Machine-learning estimates for possibly hypothetical materials.

We ran ML-r2SCAN+rVV10 on Cs5TlB4H2S16 (Cc) and found that its F$_{vib}$ including zero-point energy at 100 K is 53.5 meV atom⁻¹.
We ran ML-DFT (r2SCAN) on Li2Cu2O(WO4)2 (Fm-3m) and found that its F$_{vib}$ including zero-point energy at 100 K is 66.3 meV atom⁻¹.
We ran ML-r2SCAN+U on CeBi2O6 (cerium bismuth oxide) (Amm2) and found that its F$_{vib}$ including zero-point energy at 100 K is 48.1 meV atom⁻¹.
When CaYAlSiO$_6$ (Pc, monoclinic) is calculated with ML-DFT (r2SCAN), the F$_{vib}$ including zero-point energy at 100 K is 78.2 meV atom⁻¹.
When BaLaNaSe$_3$ (Cmcm, orthorhombic) is calculated with ML-r2SCAN+rVV10, the F$_{vib}$ including zero-point energy at 100 K is 14.8 meV atom⁻¹.
We ran ML-DFT (r2SCAN) on Gd$_2$CuSnO$_6$ (P2$_1$/m, monoclinic) and found that its F$_{vib}$ including zero-point energy at 100 K is 56.0 meV atom⁻¹.
When PdUO4 (Imma) is calculated with ML-r2SCAN+U, the F$_{vib}$ including zero-point energy at 100 K is 58.7 meV atom⁻¹.
We ran ML-r2SCAN+rVV10 on K2PoCl6 (P21/c) and found that its F$_{vib}$ including zero-point energy at 100 K is 14.9 meV atom⁻¹.